Estimated by a model fitted to DFT

{"formula": "wurtzite GaN", "sg": "P6_3mc", "case": "Ge_{Ga}–K_{Ga} center", "xc": "estimated HSE", "binding energy of the complex for (Ge_{Ga}–K_{Ga})^{+2} formed from Ge_{Ga}^{+1} + K_{Ga}^{+1} (positive means attraction) [eV]": 0.07}
{"formula": "cubic Sc2O3", "case": "H_{i}–Na_{i} center", "xc": "estimated HSE", "binding energy of the complex for E_F at midgap (positive means attraction) [eV]": -0.11}
{"formula": "tetragonal rutile SnO2", "case": "La_{Sn}–Na_{Sn} center", "xc": "surrogate HSE", "binding energy of the complex for E_F at the CBM (positive means attraction) [eV]": -0.99}
{"formula": "wurtzite ZnO", "sg": "P6_3mc", "case": "Zn_{O}–Cr_{i} center", "xc": "ML-estimated HSE", "binding energy of the complex for neutral pair from neutral constituents (positive means attraction) [eV]": 1.34}
{"formula": "ZB GaAs", "case": "Cd_{Ga}–V_{As} center", "xc": "ML-predicted HSE", "binding energy of the complex for E_F at midgap (positive means attraction) [eV]": 1.09}
{"formula": "wurtzite AlN", "sg": "P6_3mc", "case": "Be_{i}–N_{i} center", "xc": "ML-predicted HSE", "binding energy of the complex for (Be_{i}–N_{i})^{+3} formed from Be_{i}^{+2} + N_{i}^{+1} (positive means attraction) [eV]": -1.05}
{"formula": "BN", "sg": "F-43m", "case": "Ga on N's site next to a vacancy of N", "xc": "surrogate HSE", "binding energy of the complex for (Ga_{N}–V_{N})^{+1} formed from Ga_{N}^{0} + V_{N}^{+1} (positive means attraction) [eV]": 1.76}
{"formula": "baddeleyite (ZrO2)", "case": "Cu_{i}–O_{i} center", "xc": "ML-estimated HSE", "binding energy of the complex for (Cu_{i}–O_{i})^{-1} formed from Cu_{i}^{+1} + O_{i}^{-2} (positive means attraction) [eV]": 0.78}